Estimates for ideal, clean interfaces

Within surrogate r2SCAN+rVV10, R-3m Bi(01-12) on Pm-3m NbRh3(111) is found to have a W_sep of 2.68 J/m^2.
Within surrogate r2SCAN+rVV10, Sb2Te(0001)/SrTl(111) is found to have a W_sep of 0.97 J/m^2.
Ti5Si3(10-10)/Fe2B(001) was studied in surrogate r2SCAN+rVV10, where its W_sep equals 4.85 J/m^2.
Al4CO4(010)/Mg2PN3(100) was studied in surrogate r2SCAN+rVV10, where its W_sep equals 0.99 J/m^2.